Surrogate-model predictions

ZrTe(101̄1) on β-Co(111)
functional: surrogate r2SCAN+rVV10
ideal work of separation: 3.07 J m⁻²

HfIr₃(100) on MgSe₂(100)
functional: surrogate r2SCAN+rVV10
remark: this method failed a lab check: work of separation
ideal work of separation: 2.91 J m⁻²

Rh(100) on Mo(111)
functional: surrogate r2SCAN+rVV10
ideal work of separation: 5.12 J m⁻²

P-43m Cu3VS4(110) on P-43m Cu3TaS4(110)
functional: surrogate r2SCAN+rVV10
ideal work of separation: 1.46 J m⁻²

CrSb(101̄0) on Cs₂O(0001)
functional: surrogate r2SCAN+rVV10
remark: this method failed a lab check: work of separation
ideal work of separation: 0.47 J m⁻²

ScGe₂(010) on CuMnAs(100)
functional: surrogate r2SCAN+rVV10
ideal work of separation: 2.21 J m⁻²

Cu₂SnTe₃(010) on RbTbSe₂(101̄4)
functional: surrogate r2SCAN+rVV10
remark: this method failed a lab check: work of separation
ideal work of separation: 0.41 J m⁻²

P63/mmc Ti2AlC(0001) on R-3m RbHoS2(0001)
functional: surrogate r2SCAN+rVV10
remark: this method failed a lab check: work of separation
ideal work of separation: 0.33 J m⁻²

Mo(110)/CaZrO₃(001) interface
functional: surrogate r2SCAN+rVV10
remark: this method failed a lab check: a work of adhesion's change between two substrates
ideal work of separation: 2 J m⁻²

MgWO₄(111̄) on ZnF₂(101)
functional: surrogate r2SCAN+rVV10
ideal work of separation: 0.7 J m⁻²

P6/mmm YB2(10-11) on Fm-3m KBr(110)
functional: surrogate r2SCAN+rVV10
remark: this method failed a lab check: work of separation
ideal work of separation: 0.59 J m⁻²

LaNi₂(100) on CaMoO₄(001)
functional: surrogate r2SCAN+rVV10
remark: this method failed a lab check: work of separation
ideal work of separation: 1.61 J m⁻²

Bi(0001)/CaO(110) interface
functional: surrogate r2SCAN+rVV10
remark: this method failed a lab check: a work of adhesion's change between two substrates
ideal work of separation: 0.63 J m⁻²

Ce(001) on HfSiO4(100) (zircon structure)
functional: surrogate r2SCAN+rVV10
remark: this method failed a lab check: a work of adhesion's change between two substrates
ideal work of separation: 1.48 J m⁻²

Mo₂B(211) on WSe₂(0001)
functional: surrogate r2SCAN+rVV10
remark: this method failed a lab check: work of separation
ideal work of separation: 0.91 J m⁻²

CsBr(110) on BaBiO₃(101̄)
functional: surrogate r2SCAN+rVV10
ideal work of separation: 0.57 J m⁻²

SrS(100) on TiPtSn(110)
functional: surrogate r2SCAN+rVV10
ideal work of separation: 1.08 J m⁻²

Pmc21 AlInN2(100) [wurtzite (11-20)] on P21/c La2Si2O7(001)
functional: surrogate r2SCAN+rVV10
ideal work of separation: 1.81 J m⁻²

Li(100) on Ca₃Ti₂O₇(100)
functional: surrogate r2SCAN+rVV10
remark: this method failed a lab check: work of separation
ideal work of separation: 1.05 J m⁻²

WC(112̄0) on InTe(111)
functional: surrogate r2SCAN+rVV10
ideal work of separation: 1.93 J m⁻²

I4/mmm Ca4As2O(101) on R-3m RbTbS2(0001)
functional: surrogate r2SCAN+rVV10
ideal work of separation: 0.45 J m⁻²

CoPt(001) on Mn₂Au(001)
functional: surrogate r2SCAN+rVV10
ideal work of separation: 4.38 J m⁻²

AuSn(101̄0) on NiGe(011)
functional: surrogate r2SCAN+rVV10
ideal work of separation: 1.85 J m⁻²

NbRu(101) on Pm(0001)
functional: surrogate r2SCAN+rVV10
ideal work of separation: 3.33 J m⁻²